Calculated results with some random noise added

Calculations on the Al_Si-Na_i complex in alpha-quartz SiO2 (space group P3_221) with approximate DFT-HSE06 yield a transition level above valence band (+1/0) of 0 eV. With approximate DFT-HSE06, we obtain for Si on Zr's site next to interstitial O in monoclinic ZrO2 (space group P21/c) a transition level above valence band (+1/0) of 1.46 eV. Calculations on Al on Zr's site next to C on O's site in HfZrO4 (space group Pc) (an ordered alloy) with approximate DFT-HSE06 (remark: the host may rearrange around Al_Zr–C_O(+5); Al_Zr–C_O(+5) may not be converged) yield a transition level above valence band (+5/+3) of 2.3 eV. Calculations on the Ca_Al-Y_Al complex in corundum (Al2O3) with approximate DFT-HSE06 yield a transition level above valence band (0/-1) of 1.06 eV.